ML estimates for real and hypothetical materials.

ML-r²SCAN predicts that Co7Th3B2 (space group P63/mmc) has a total magnetic moment per atom of 0.00 μ_B/atom.
ML-r²SCAN predicts that strontium gallate (space group Cc) has a frequency of the highest phonon mode of 786 cm^-1.
ML-r²SCAN gives Sn3SrNa4F12 (space group P1) a polaronic binding energy of a conduction electron of 234 meV.
ML-r²SCAN gives La2P4CuB3 (space group P-4m2) a figure of merit ρλ along the optimal transport axis of 16 ×10⁻¹⁶ Ω m².
ML-r²SCAN+rVV10 shifted to the HSE06 gap predicts that Sr2CS (space group P21/m) has an E_onset (direct absorption, α = 1/μm) of 1.3 eV.
ML-r²SCAN shifted to the HSE06 gap gives Tl2NbF7 (space group P21/c) an absorption coefficient at 589 nm from direct transitions of 0 per μm.
ML-r²SCAN predicts that Ag5Cu2Sr4 (space group P2/m) has an unscreened free-electron (Drude) plasma energy of 4.0 eV.
ML-r²SCAN predicts that HgCu2NaF8 (space group I422) has an interband imaginary permittivity ε″ at 5 eV of 1.0.